- monoclinic CuGe8Li3Mg9P3 [Cc]: ML-r²SCAN transverse sound speed 3.24 km/s
- CrBi6Ge [P4/mmm]: ML-r²SCAN transverse sound speed 1.167 km/s
- orthorhombic BaHf2N3 [Immm]: ML-r²SCAN transverse sound speed 2.98 km/s
- LaYGa8Ni6Au3 [P4mm]: ML-r²SCAN transverse sound speed 2.04 km/s
- tetragonal Ru5TaW4 [P4/mmm]: ML-r²SCAN transverse sound speed 2.82 km/s
- tetragonal FeIrPd2 [I4/mmm]: ML-r²SCAN transverse sound speed 2.51 km/s
- trigonal AsSc5Sn2 [P3m1]: ML-r²SCAN transverse sound speed 2.94 km/s
- trigonal NScZr [P3m1]: ML-r²SCAN transverse sound speed 3.16 km/s
- LaTi5Ga2 [P4/mmm]: ML-r²SCAN transverse sound speed 2.86 km/s
- trigonal Fe3Ru7Zn5 [P-31m]: ML-r²SCAN transverse sound speed 2.80 km/s
- Ti3Cr8Al [R3m]: ML-r²SCAN transverse sound speed 3.53 km/s
- monoclinic AgSbSn2Te4 [P2/m]: ML-r2SCAN+rVV10 transverse sound speed 1.82 km/s
- CaLaPd8B2 [P6/mmm]: ML-r²SCAN transverse sound speed 2.48 km/s
- monoclinic Li2MoS7Se [P2_1/c]: ML-r2SCAN+rVV10 transverse sound speed 2.09 km/s
- orthorhombic Al4La3Pd4 [Immm]: ML-r²SCAN transverse sound speed 2.02 km/s
- orthorhombic AuNa2Sb [Cmcm]: ML-r²SCAN transverse sound speed 1.60 km/s